Estimated by a model fitted to DFT

4H-SiC (P63mc), Sn on Si's site next to interstitial Li by surrogate HSE06 (remark: shallow levels aren't counted) → transition level ε(+/−) measured from the VBM 3.02 eV
monoclinic hafnium oxide (P21/c, #14), Lu_Hf–Al_Hf complex by surrogate HSE06 (remark: shallow levels aren't counted) → transition level ε(0/2−) measured from the VBM 1.43 eV
wurtzite GaN (P63mc), P on Ga's site next to P on N's site by ML-HSE06 (remark: shallow levels aren't counted) → transition level ε(2+/0) measured from the VBM 2.73 eV
theta-alumina, Sc_Al–Fe_Al complex by ML-predicted HSE06 → pair binding energy (Fe_Al[2+] + Sc_Al[0] → (Fe_Al–Sc_Al)[2+], positive = bound) 0.06 eV
monoclinic zirconia, Si_Zr–Al_Zr complex by estimated HSE06 (remark: shallow levels aren't counted) → transition level ε(−/3−) measured from the VBM 5.05 eV